Machine-learning estimates, not calculations

monoclinic HfO2, Nb_Hf-Zr_Hf complex / ML-HSE / binding energy (positive if they attract) (Fermi level at mid-gap): 0 eV